Estimated by a model fitted to DFT

## Pm-3m TiIr3(100) on Fddd RuAl2(111)
surrogate r2SCAN+rVV10 results
remark: this method failed a lab check: work of separation
separation work: 4.5 J/m^2